Estimates from a network trained on simulations for materials that may not exist (not first-principles results).

crystal; space group; functional; predicted band gap [eV]
C7H6N2S2; P21/c; ML-DFT-HSE06; 3.22
Li4ZnMn2Te3S4; No. 5; ML-DFT-HSE06; 0.05
Ag12UMo5O24; P1; ML-DFT-HSE06; 2.43
Rb2BeTiSe4; No. 70; an ML model of an optimally tuned hybrid with spin-orbit coupling; 3.44